Estimates, from a fitted model

Table. ML-estimated band gap [eV].
Ni3P1.25As0.75O8: 4.3
SbOBr0.98Cl0.02: 2.9
Al0.99Ga0.01F3: 11.4
Fe1.3Ga0.7BP3O12: 3.5
Fe0.2Cr1.8WO6: 2.0
Eu(ScSe2)2: 1.4
Rb0.6K0.4InTe3O8: 3.9
O0.99N0.01: 3.7
Na2.91Li0.09BN2 [P21/c]: 2.8
Na0.5Ag0.5I: 3.2
CsCdAgSnS4: 2.2
TbIn2.99Fe0.01S6: 1.1
V2Pb4Si0.1Se5.9O21 [Fdd2]: 3.2
Cs4PbBr0.24Cl5.76: 4.4
Ba0.33Pb0.67Se: 1.2
BaCdGeSe4 [Ama2, orthorhombic]: 2.6
RbInTe2: 1.9
K5Ga0.9In0.1Se4: 2.7
Na3CdBi9As6S25: 1.4
Ba4Ge3S9Br2: 2.9
BaZr4O9: 5.1
LiSb0.25Sc0.75Se2: 1.5
NaIn2AgSnS6: 2.0
KLaW0.08Te1.92O6: 3.7
EuCdGe0.25Si0.75S4: 2.6
HoFe0.47Cr0.53O3: 1.9
Sr3SiSe: 0.9
BaSr0.9Ca0.1SiO4: 6.5
Sn0.15Te0.1Hg0.85Se0.9: 0.70
BaMnO3SZr: 2.3
CdP1.8As0.2: 1.8
Co0.19Mn0.81Nd2O4: 2.8